Machine-learning estimates, not calculations

estimated r²SCAN+rVV10 predicts that trigonal Ti₆O(0001)/hexagonal MgB₂(0001) has a work of separation per unit area of 8.38 J m-2.
estimated r²SCAN+rVV10 predicts that AlB2-type YSi₂(10-10)/cubic PtSn₂(111) has a work of separation per unit area of 1.24 J m-2.
estimated r²SCAN+rVV10 predicts that cubic TiC(100)/orthorhombic Ir₂Si(001) has a work of separation per unit area of 2.9 J m-2.
estimated r²SCAN+rVV10 gives fcc Al(100)/PbFCl-type NdOCl(001) (remark: this method failed a lab check: work of separation) a work of separation per unit area of 0.29 J m-2.
estimated r²SCAN+rVV10 gives P63/mmc Ru(10-11) on Immm CsS(010) (remark: this method failed a lab check: work of separation) a work of separation per unit area of 1.57 J m-2.
estimated r²SCAN+rVV10 predicts that Os(0001) on Sr-ended SrHfO3(101) (orthorhombic perovskite structure) (remark: this method failed a lab check: a work of adhesion's change between two substrates) has an interface separation energy of 0.87 J m-2.
estimated r²SCAN+rVV10 predicts that I4122 CdAs2(100) on P-3m1 AgScSe2(10-12) has a work of separation per unit area of 0.77 J m-2.
estimated r²SCAN+rVV10 gives Nb-terminated NbB₂(0001) with a CuZn(110) overlayer (remark: this method has passed no lab check, and failed one on pairs that react) an interface separation energy of 3.97 J m-2.
estimated r²SCAN+rVV10 gives α-Cr₂O₃(10-11)/monoclinic ZnWO₄(010) a work of separation per unit area of 0.8 J m-2.
estimated r²SCAN+rVV10 predicts that tetragonal Ta₄N₅(001)/rock-salt MgO(100) (remark: this method failed a lab check: work of separation) has a work of separation per unit area of 0.84 J m-2.
estimated r²SCAN+rVV10 gives Fm-3m VN(100) on I41md TaP(001) a work of separation per unit area of 3.57 J m-2.
estimated r²SCAN+rVV10 gives hexagonal Ti₃Se₄(11-20)/orthorhombic Pt₂Ge₃(001) a work of separation per unit area of 0.97 J m-2.
estimated r²SCAN+rVV10 predicts that trigonal SiO₂(01-11)/trirutile MgSb₂O₆(001) has a work of separation per unit area of 2.17 J m-2.
estimated r²SCAN+rVV10 gives columbite CaNb₂O₆(010)/SiO₂(110) [I-42d] a work of separation per unit area of 2.03 J m-2.
estimated r²SCAN+rVV10 predicts that tetragonal Ti₄O₅(001)/cubic KHgF₃(100) (remark: this method failed a lab check: work of separation) has a work of separation per unit area of 3.71 J m-2.
estimated r²SCAN+rVV10 gives cubic CoSi(100)/tetragonal V₈N(110) a work of separation per unit area of 4.58 J m-2.
estimated r²SCAN+rVV10 gives rhombohedral Sb₂Te₂Se(0001)/scheelite-type CaZnF₄(112) a work of separation per unit area of 0.27 J m-2.
estimated r²SCAN+rVV10 gives cubic V₃Ge(100)/fcc Pd(111) a work of separation per unit area of 4.46 J m-2.
estimated r²SCAN+rVV10 gives fcc Cu(111)/tetragonal ZrSiS(001) a work of separation per unit area of 1.27 J m-2.
estimated r²SCAN+rVV10 predicts that P6/mmm NbAu2(10-10) on P4/mmm FePd(101) has a work of separation per unit area of 4.51 J m-2.
estimated r²SCAN+rVV10 predicts that cubic YIr₂(110)/cubic SrSe(100) (remark: this method failed a lab check: work of separation) has a work of separation per unit area of 1.55 J m-2.
estimated r²SCAN+rVV10 gives TaN(11-20) [P-62m]/hexagonal Nb₂AlC(0001) a work of separation per unit area of 4.73 J m-2.
estimated r²SCAN+rVV10 gives cubic TbHg(111)/CsCl-type HoHg(100) a work of separation per unit area of 2.52 J m-2.
estimated r²SCAN+rVV10 gives orthorhombic Ba₂PdF₆(100)/rock-salt NaI(100) a work of separation per unit area of 0.65 J m-2.